Estimates, from a fitted model

For each compound: ML-estimated T_m [K]; ML-estimated highest zone-center phonon frequency [cm-1]
Br22C2Ge3Pr6: 770, 456
GaInTe4Zn: 1100, 209
BrO: 270, 718
Ga2O8SrZr2 [#15]: 1900, 832
potassium trithioantimonate(III): 920, 326
LiNSeTi: 1500, 686
BiPtTe: 1200, 153
HoSnPt2: 1900, 190
H2O5Sc2Zn: 1500, 2075
Ag5Mg: 1100, 207
O6Re2Si: 1700, 898
Rb2La2Tc2O11: 1200, 928
barium tetrachloroaluminate: 570, 492
KBaBr3: 970, 158
BiLuO3: 1700, 613
SiW: 2500, 442